Neural-network predictions for possibly hypothetical materials (not simulated directly)

With ML-DFT (r2SCAN), we obtain for HfTaMn2 (P4/mmm, tetragonal) a states at the Fermi level of 0.573 per eV per atom.